Estimated by a model fitted to DFT

{"compound": "Pbam Y4C5(010) on Im-3m Mo(100)", "method": "ML-predicted r2SCAN+rVV10", "work of separation W_sep [J/m2]": 4.04}
{"compound": "Pnma ZrGe(001) on Pm-3m FeNi3(100)", "method": "ML-predicted r2SCAN+rVV10", "work of separation W_sep [J/m2]": 3.31}
{"compound": "Fm-3m LaH2(111) on P21/m Ir4Si5(001)", "method": "ML-predicted r2SCAN+rVV10", "work of separation W_sep [J/m2]": 2.49}
{"compound": "orthorhombic SiS2(110)/tetragonal Ba2HfS4(001)", "method": "ML-predicted r2SCAN+rVV10", "work of separation W_sep [J/m2]": 0.25}
{"compound": "Fd-3m LaMg2(100) on P-3m1 Ag2F(01-11)", "method": "ML-predicted r2SCAN+rVV10", "work of separation W_sep [J/m2]": 3.21}
{"compound": "P-3m1 Ta2C(10-10) on Pm-3m MgAg(100)", "method": "ML-predicted r2SCAN+rVV10", "work of separation W_sep [J/m2]": 3.08}
{"compound": "Ag(111) deposited on CaCO3(10−14)", "method": "ML-predicted r2SCAN+rVV10", "remark": "this method failed a lab check: a work of adhesion's change between two substrates", "work of separation W_sep [J/m2]": 0.53}
{"compound": "hexagonal Mo2GaC(10-12)/monoclinic Pt6Si5(001)", "method": "ML-predicted r2SCAN+rVV10", "work of separation W_sep [J/m2]": 3.11}
{"compound": "rhombohedral HgIn(10-14)/cubic C(110)", "method": "ML-predicted r2SCAN+rVV10", "remark": "this method failed a lab check: work of separation", "work of separation W_sep [J/m2]": 2.08}
{"compound": "hexagonal Hf(0001)/hexagonal LaSeF(10-12)", "method": "ML-predicted r2SCAN+rVV10", "remark": "this method failed a lab check: work of separation", "work of separation W_sep [J/m2]": 1.92}
{"compound": "TiSi2(010) [Cmcm]/cubic Pt(111)", "method": "ML-predicted r2SCAN+rVV10", "work of separation W_sep [J/m2]": 4.77}
{"compound": "I41md NbAs(101) on Pm-3m TmAu(110)", "method": "ML-predicted r2SCAN+rVV10", "work of separation W_sep [J/m2]": 2.66}
{"compound": "Fm-3m Pd(111) on P-3m1 La2O3(0001)", "method": "ML-predicted r2SCAN+rVV10", "remark": "this method failed a lab check: work of separation", "work of separation W_sep [J/m2]": 1.34}
{"compound": "tetragonal Zr3Te(110)/cubic SrMg(100)", "method": "ML-predicted r2SCAN+rVV10", "work of separation W_sep [J/m2]": 2.13}
{"compound": "AgMg(110) deposited on TaSi2(10−11)", "method": "ML-predicted r2SCAN+rVV10", "remark": "this method has passed no lab check, and failed one on pairs that react", "work of separation W_sep [J/m2]": 2.21}
{"compound": "orthorhombic Ir3Si4(100)/tetragonal LaSF(001)", "method": "ML-predicted r2SCAN+rVV10", "remark": "this method failed a lab check: work of separation", "work of separation W_sep [J/m2]": 1.02}
{"compound": "cubic YH2(111)/hexagonal NbB2(10-11)", "method": "ML-predicted r2SCAN+rVV10", "work of separation W_sep [J/m2]": 2.01}
{"compound": "trigonal Ti2O(0001)/SiO2(101) [P41212]", "method": "ML-predicted r2SCAN+rVV10", "remark": "this method failed a lab check: work of separation", "work of separation W_sep [J/m2]": 3.51}
{"compound": "cubic YH2(110)/monoclinic Cu2GeS3(010)", "method": "ML-predicted r2SCAN+rVV10", "remark": "this method failed a lab check: work of separation", "work of separation W_sep [J/m2]": 2.02}
{"compound": "cubic CdS(100)/tetragonal BaTiO3(110)", "method": "ML-predicted r2SCAN+rVV10", "work of separation W_sep [J/m2]": 0.75}
{"compound": "hexagonal Tc(0001)/cubic Cu(110)", "method": "ML-predicted r2SCAN+rVV10", "work of separation W_sep [J/m2]": 3.65}
{"compound": "tetragonal HfH2(112)/monoclinic Pt5Se4(001)", "method": "ML-predicted r2SCAN+rVV10", "work of separation W_sep [J/m2]": 2.62}
{"compound": "cubic TbZn(100)/tetragonal PdHg(101)", "method": "ML-predicted r2SCAN+rVV10", "work of separation W_sep [J/m2]": 2.78}
{"compound": "cubic V(100)/orthorhombic BaI2(100)", "method": "ML-predicted r2SCAN+rVV10", "remark": "this method failed a lab check: work of separation", "work of separation W_sep [J/m2]": 0.62}